Estimates for ideal, clean interfaces

- V3Si(100) grown on ZrN(100): ML-r2SCAN+rVV10 work per unit area to separate the interface into two free surfaces 3.55 J/m2
- NiSb(0001) grown on Cu2GeSe3(010): ML-r2SCAN+rVV10 (remark: this method failed a lab check: work of separation) work per unit area to separate the interface into two free surfaces 2.08 J/m2
- Mo3Ga(110) grown on V2C(110): ML-r2SCAN+rVV10 work per unit area to separate the interface into two free surfaces 6.44 J/m2
- P6/mmm TiB2(10-12) on P63/mmc Ti3SiC2(10-12): ML-r2SCAN+rVV10 work per unit area to separate the interface into two free surfaces 4.55 J/m2
- Ni2In3(01-11) grown on TaTe4(100): ML-r2SCAN+rVV10 work per unit area to separate the interface into two free surfaces 0.96 J/m2
- cubic CdSe(111)A grown on GeS(100): ML-r2SCAN+rVV10 work per unit area to separate the interface into two free surfaces 0.35 J/m2
- Fm-3m YB12(111) on Fd-3m Si(100): ML-r2SCAN+rVV10 (remark: this method failed a lab check: work of separation) work per unit area to separate the interface into two free surfaces 3.27 J/m2
- AlB2(0001) grown on MgTe(11-20): ML-r2SCAN+rVV10 (remark: this method failed a lab check: work of separation) work per unit area to separate the interface into two free surfaces 0.47 J/m2